1. ZnGaGeWO6 (space group C2/m): ML-r²SCANh (remark: without LO-TO splitting) maximum zone-center phonon frequency (no LO-TO splitting) 805 cm⁻¹
2. GeS monolayer/As(01-12) interface: ML-r²SCAN+rVV10 W_ad (unrelaxed) 0.40 J/m2
3. Zn0.6Zr0.4O1.02N0.25/GaN heterojunction: ML-r²SCAN with hybrid band edges (remark: a learned potential made the glass; this method failed a lab check) electron tunneling barrier 0.48 eV
4. silicon aluminum oxynitride glass (Al/(Si+Al) = 0.41, N/(N+O) = 0.09): ML-r2SCAN (remark: a learned potential made the glass) E_form -2.78 eV per atom